# Values estimated by a neural network for materials that may not exist (not first-principles results)

According to ML-r²SCAN with HSE06's shift, amorphous Si54Ge23Ti19Mo4 oxide (remark: a learned potential made the glass; this method failed a lab check) has a predicted Tauc gap of 4.81 eV. According to ML-r²SCAN with HSE06's shift, Ga$_{0.4}$Y$_{0.41}$Al$_{0.19}$O$_{1.5}$ glass (remark: a learned potential made the glass; this method failed a lab check) has a predicted Tauc gap of 4.63 eV. According to ML-r²SCAN with HSE06's shift, Ca$_{0.56}$Si$_{0.22}$Bi$_{0.22}$O$_{1.33}$ glass (remark: a learned potential made the glass; this method failed a lab check) has a predicted Tauc gap of 3.92 eV. According to ML-r²SCAN with HSE06's shift, amorphous Ge3Se64Te33 (remark: a learned potential made the glass; this method failed a lab check) has a predicted Tauc gap of 0.88 eV. At the ML-r²SCAN with HSE06's shift level, glassy Ba$_{0.58}$Ag$_{0.26}$In$_{0.16}$ (remark: a learned potential made the glass; this method failed a lab check) shows a predicted Tauc gap of 1.67 eV. According to ML-r²SCAN with HSE06's shift, amorphous Si53Hf47 oxide (remark: a learned potential made the glass; this method failed a lab check) has a predicted Tauc gap of 6.03 eV. According to ML-r²SCAN with HSE06's shift, silicon aluminum oxynitride glass (Al/(Si+Al) = 0.43, N/(N+O) = 0.38) (remark: a learned potential made the glass; this method failed a lab check) has a predicted Tauc gap of 5.31 eV. According to ML-r²SCAN with HSE06's shift, B$_{0.47}$Si$_{0.46}$P$_{0.07}$O$_{1.8}$ glass (remark: a learned potential made the glass; this method failed a lab check) has a predicted Tauc gap of 8.12 eV. According to ML-r²SCAN with HSE06's shift, In$_{0.3}$Ag$_{0.06}$Se$_{0.64}$ glass (remark: a learned potential made the glass; this method failed a lab check) has a predicted Tauc gap of 1.16 eV. At the ML-r²SCAN with HSE06's shift level, amorphous Mg61Ba30Si9 oxynitride with 10% N (remark: a learned potential made the glass; this method failed a lab check) shows a predicted Tauc gap of 3.56 eV. According to ML-r²SCAN with HSE06's shift, zinc silicon calcium oxynitride glass (Si/(Zn+Si+Ca) = 0.4, Ca/(Zn+Si+Ca) = 0.08, N/(N+O) = 0.24) (remark: a learned potential made the glass; this method failed a lab check) has a predicted Tauc gap of 3.63 eV. According to ML-r²SCAN with HSE06's shift, B$_{0.51}$Ti$_{0.31}$Si$_{0.18}$O$_{1.745}$ glass (remark: a learned potential made the glass; this method failed a lab check) has a predicted Tauc gap of 4.62 eV. According to ML-r²SCAN with HSE06's shift, Y$_{0.42}$La$_{0.29}$Nb$_{0.21}$Mg$_{0.08}$O$_{1.67}$ glass (remark: a learned potential made the glass; this method failed a lab check) has a predicted Tauc gap of 4.65 eV. According to ML-r²SCAN with HSE06's shift, amorphous Hf78Ta11Ge11 oxide (remark: a learned potential made the glass; this method failed a lab check) has a predicted Tauc gap of 5.12 eV. According to ML-r²SCAN with HSE06's shift, amorphous Ca42Y34Ge24 oxide (remark: a learned potential made the glass; this method failed a lab check) has a predicted Tauc gap of 4.88 eV. According to ML-r²SCAN with HSE06's shift, hafnium aluminum oxynitride glass (Al/(Hf+Al) = 0.32, N/(N+O) = 0.4) (remark: a learned potential made the glass; this method failed a lab check) has a predicted Tauc gap of 3.65 eV.